Estimated by a model fitted to DFT

crystal, functional, remark, separation work [J/m²]
Im-3m Fe(100)/R-3c Al2O3(11-23), ML-estimated r²SCAN+rVV10, this method failed a lab check: work of separation, 1.6
P42/mnm MgF2(110) on R-3m Ba3V2O8(0001), ML-estimated r²SCAN+rVV10, -, 0.4